Estimated by a model fitted to DFT

polar orthorhombic HfO2 [Pca21], diffusion of interstitial Ru, q=+3 by surrogate r²SCAN => migration barrier 3.24 eV
alpha-Al2O3, complex formed by Li at an interstitial site and a Be-on-Al substitution by ML-estimated HSE06 => binding energy Eb for (Be_Al–Li_i)•• from Be_Al• + Li_i• (energy cost of separating the pair) 0.2 eV
4H-SiC, complex formed by Mn at an interstitial site and an Al-on-Si substitution by estimated HSE06 => binding energy Eb for neutral defects (energy cost of separating the pair) 2.75 eV
wurtzite GaN [P63mc], S on N's site next to interstitial Co by ML-estimated HSE06 => binding energy Eb for (S_N–Co_i)× from S_N• + Co_i• + 2 e⁻ (energy cost of separating the pair) -0.55 eV